PdGa₂ (space group C2/c) by ML-DFT (r2SCAN) → mean ε2 over 800–2500 nm (interband only, no Drude term) 39.4
HfTiNb (space group C2/m) by ML-DFT (r2SCAN) → interband imaginary permittivity ε″ at 1.25 eV 37.7